Machine-learning estimates, not calculations

Formula & Functional & Remark & Result \\
\hline
P63/mmc C(0001)/Fm-3m LiI(100) junction & surrogate r2SCAN+rVV10 & this method failed a lab check: work of separation & work of separation per unit area 0.22 J/m2 \\
film of Ca(001) on Al-terminated Ti2AlC(0001) (211 MAX structure) & surrogate r2SCAN+rVV10 & this method has passed no lab check, and failed one on pairs that react & interface separation energy 1.51 J/m2 \\
Pca21 ZrO2(100) on Pnma Ca2Si(011) & surrogate r2SCAN+rVV10 & - & work of separation per unit area 1.29 J/m2 \\
Pm-3m ScAl3(110)/Pn-3m Cu2O(110) junction & surrogate r2SCAN+rVV10 & this method failed a lab check: work of separation & work of separation per unit area 2.91 J/m2 \\
Pnma PdGe(101) on Cmcm HfSi2(021) & surrogate r2SCAN+rVV10 & - & work of separation per unit area 2.42 J/m2 \\
I-4 Ti3Ge(110)/P63/mmc V2AlC(0001) junction & surrogate r2SCAN+rVV10 & - & work of separation per unit area 4.3 J/m2 \\
Pm-3n W(100) on P63/mmc Ti(10-11) & surrogate r2SCAN+rVV10 & - & work of separation per unit area 5.48 J/m2 \\
P63/mmc Hf(10-11)/Fm-3m KF(100) junction & surrogate r2SCAN+rVV10 & this method failed a lab check: work of separation & work of separation per unit area 0.63 J/m2 \\
C2/m Ni3Sn4(100)/P-6m2 WC(10-10) junction & surrogate r2SCAN+rVV10 & - & work of separation per unit area 3.28 J/m2 \\
I4/mmm Gd2BiO2(001) on Fd-3m NdPt2(111) & surrogate r2SCAN+rVV10 & - & work of separation per unit area 2.95 J/m2 \\
P63mc MgTe(10-10) on P63/mmc InGaO3(0001) & surrogate r2SCAN+rVV10 & - & work of separation per unit area 0.7 J/m2 \\
P42/n Zr3Ge(100)/Cmcm ScGe(111) junction & surrogate r2SCAN+rVV10 & - & work of separation per unit area 2.51 J/m2 \\